Machine-learning estimates, not calculations

cubic Cu(110) on an orthorhombic ScAlO3(001) substrate; estimated r²SCAN+rVV10 (remark: this method failed a lab check: work of separation); work of separation W_sep 1.3 J m-2